Estimated by a model fitted to DFT

indium gallium zinc oxide InGaZnO4 (P2/m, #10), Sc–vacancy defect pair (Sc_In–V_Zn), ordered mixed crystal
functional: estimated HSE
pair binding energy ((Sc_In–V_Zn)^× formed from Sc_In^× + V_Zn^×, positive if bound): 0.04 eV

zinc-blende InP (F-43m), C on In's site next to interstitial Mn
functional: estimated HSE
pair binding energy ((C_In–Mn_i)^• formed from C_In^• + Mn_i^×, positive if bound): 1.02 eV

LaAlO3 (R-3c), Pt migration by the interstitial mechanism, rhombohedral, charge +2
functional: ML-estimated r²SCAN
migration barrier: 2.51 eV

4H-SiC (P63mc, #186), N–Zn defect pair (N_C–Zn_C)
functional: ML-estimated HSE
pair binding energy ((N_C–Zn_C)^× formed from N_C^• + Zn_C′, positive if bound): 0.89 eV